Approximate values: calculated results with some random noise added.

At the approximate DFT-r2SCAN level, the energy difference, bulk interstitial in Si0.5Ge0.5 minus principal interface site for an interstitial F atom at the Si0.5Ge0.5-on-Si(001) interface (1.69 x 10^14 cm^-2) (remark: the alloy is an ordered stand-in) is 0.0 eV.
For the (Si_As + V_As) complex in cubic BAs (remark: Si_As–v_As(+1) can rearrange into a lower defect; Si_As–v_As(0) can rearrange into a lower defect; at or just beyond a band edge in HSE06), the approximate DFT-HSE06 charge-state transition level (+/0) under the CBM is 1.36 eV.
Method: approximate DFT-r2SCAN; property: unrelaxed work of adhesion; structure: the a-HfSiO4/crystalline Ti interface, with 7 O/nm² at the interface (remark: a learned potential made the glass); value: 1.42 J m⁻².
For the segregation energy from bulk Ge for interstitial Cl at the Ge/Si(111) interface (1.95 x 10^14 cm^-2) (remark: another sort of site lies lower), the approximate DFT-HSE06 value is about -0.03 eV.
The short answer is that the approximate r2SCAN+rVV10 rigid work of separation for ML TiS3 on a W(100) electrode (remark: the sheet didn't stay whole) is 5.18 J m⁻².
Approximate r2SCAN+rVV10 with HSE06 band edges valence-band offset (film minus the substrate) for the cubic ScNiBi(110)/orthorhombic Sb2S3(100) interface: 1.70 eV.
For the Mn–vacancy pair moving on the Ni sublattice in fcc Ni (Fm-3m, #225), the activation energy of the diffusion coefficient expected from approximate DFT-r2SCAN is about 2.73 eV.
According to approximate DFT-HSE06, the segregation energy E_seg from the Si0.75Ge0.25 interior for the Cu interstitial at the interface between the Si layer and the underlying Si0.75Ge0.25(001) (1.66 x 10^14 cm^-2) (remark: the alloy is an ordered stand-in) equals -0.1 eV.
